# A fitted model's guesses (not simulated directly)

When the (112) surface plane of V3Lu2Ge4 [Pnma, orthorhombic] is calculated with ML-DFT-r2SCAN, the work function is 4.07 eV.
We ran ML-DFT-r2SCAN on a largely disordered MoSr electrode on Al2O3, interfacial oxygen 7 nm⁻² (remark: a learned potential made the glass) and found that its unrelaxed work of separation is 2.37 J/m².
When Gd2Y8Si2Ni6Os [I-4, tetragonal] is calculated with ML-r2SCAN+rVV10, the energy of formation is -0.43 eV/atom.
When In0.5625Ga0.4375As0.5625P0.4375/Al0.75In0.25As0.5625Sb0.4375 on InAs0.8125P0.1875(110) is calculated with ML-HSE06 with spin–orbit coupling (remark: this method failed a lab check), the electron barrier from the first layer into the second is 1.03 eV.